A fitted model's guesses for possibly hypothetical materials (not first-principles results):

When Ta2GaC(0001) deposited on BaO(100) is calculated with ML-r2SCAN+rVV10 (remark: this method failed a lab check), the ideal work of separation is 1.40 J/m^2.